compound; space group; system; functional; remark; E_vac − E_VBM [eV]
chalcopyrite GaAlP2(110) surface; -; from the bulk band edges; ML-DFT-HSE06; -; 6.00
Zn2Ge2AsP3(10-1) surface; C2; from the bulk band edges; ML-DFT-r2SCAN; -; 5.31
Mg3V2O8; C2/m; (001) surface, from the bulk band edges; ML-DFT-HSE06; -; 7.88
CaCdSe2(001) surface; P-4m2; from the bulk band edges; ML-DFT-r2SCAN; -; 6.12
ScInS3(100) surface; I41md; from the bulk band edges; ML-DFT-HSE06; -; 6.51
CuMoF6(0001) surface; R-3; from the bulk band edges; ML-DFT-HSE06; -; 8.02
C12H15ClO3S; C2; (20-1) surface, from the bulk band edges; ML-r²SCAN+rVV10; -; 5.72
BaLaAlTiO6(001) surface; P4mm; from the bulk band edges; ML-DFT-HSE06; -; 4.70
SO3(110) surface; P21/c; from the bulk band edges; ML-DFT-r2SCAN; -; 9.89
BaMnO3(01-12) surface; R-3m; from the bulk band edges; ML-r²SCAN+U; -; 4.86
chalcopyrite AgAlTe2(103) surface; -; from the bulk band edges; ML-r²SCAN+rVV10; -; 5.42
FeCdGaS3(021) surface; Cm; from the bulk band edges; ML-DFT-r2SCAN; -; 5.37
ZnMnSe2(101) surface; I-42d; from the bulk band edges; ML-DFT-r2SCAN; -; 6.26
Mg3Sn2S7; Cmc21; (310) surface, from the bulk band edges; ML-DFT-HSE06; -; 7.01
CsTaB2Se6(010) surface; Pmn21; from the bulk band edges; ML-DFT-r2SCAN; -; 4.93
Ra3AsN(110) surface; C2/m; from the bulk band edges; ML-DFT-HSE06; -; 2.75
spinel MgSc2Te4(111) surface; -; from the bulk band edges; ML-DFT-r2SCAN; -; 4.93
Pb2ScPaS6(10-10) surface; R3; from the bulk band edges; ML-DFT-HSE06; -; 6.10
CdMgS2(101) surface; Cm; from the bulk band edges; ML-DFT-r2SCAN; -; 6.52
VSbO4(110) surface; C2/c; from the bulk band edges; ML-DFT-HSE06; -; 6.63
HoVO4(100) surface; I41/amd; from the bulk band edges; ML-DFT-HSE06; 4f levels left out; 8.82
AsI3F6; P-1; (001) surface, from the bulk band edges; ML-r²SCAN+rVV10; -; 7.03
Li2NbOF5; C2; (110) surface, from the bulk band edges; ML-DFT-r2SCAN; -; 9.22
TiF4(101) surface; I41/amd; from the bulk band edges; ML-DFT-HSE06; -; 11.85